Estimates, from a fitted model

ML-estimated thermal conductivity [W/(m K)]:
LiY0.71Lu0.29F4, 4.34
SrCuI4, 0.52
Br4H8Hf4N, 2.45
GdPbSeO, 2.81
Bi1 Cd1 K1, 1.34
Br2 Cs1 K1, 1.22
Sr4Zr3Te10, 0.64
MnSi2, 10.3
Lu3Nd5O12, 2.87
KCd0.2Zn0.8Bi, 1.24
MgMn3(GeO4)2 [Pnma], 3.14
O6 Sn2 W1, 3.55
As1 Mn1 Se3, 3.41
Cu1 O8 Sb2 Zn2, 4.25
Ag1 Se1, 2.35
Bi3 Sb5 Ti1, 6.5